Estimated by a model fitted to DFT

Q: What does ML-estimated HSE06 give for Ba migration by the interstitial mechanism in HfO2 (Pca21) (polar orthorhombic, charge +2)?
A: The migration energy is 1.96 eV.

Task: estimate the ML-r2SCAN result for Ga migration by the interstitial mechanism in AlAs (F-43m) (zinc-blende, charge +1).
Answer: migration barrier 1.17 eV

Q: What does surrogate r2SCAN give for the 0 state of Se on interstitial sites in β-Si3N4?
A: The migration barrier is 0.3 eV.

Task: estimate the ML-HSE06 result for interstitial Hf atoms carrying total charge +4 in wurtzite BeO.
Answer: diffusion barrier 2.7 eV

Task: estimate the ML-r2SCAN result for Pd_int in the +2 charge state in β-Ga2O3.
Answer: activation energy for migration 0.78 eV

Q: What does estimated r2SCAN give for diffusing P interstitials [+1] in La2O3 (hexagonal)?
A: The hopping barrier for long-range diffusion is 1.16 eV.

Q: What does surrogate HSE06 give for F(i) carrying total charge +1 in rutile TiO2?
A: The hopping barrier for long-range diffusion is 1.93 eV.

Task: estimate the surrogate r2SCAN result for vacancy-mediated vanadium diffusion on the Cu sublattice in fcc Cu (Fm3̄m).
Answer: migration barrier 0.79 eV